Estimates from a network trained on simulations for possibly hypothetical materials (not calculations).

ML-HSE06+SOC gives the In0.125Al0.5Ga0.375As/CdxMg1−xSe (x = 0.5625) interface on a (001) GaSb substrate (remark: this method failed a lab check) a band offset CBM(Cd0.5625Mg0.4375Se) − CBM(In0.125Al0.5Ga0.375As) of 0.0 eV.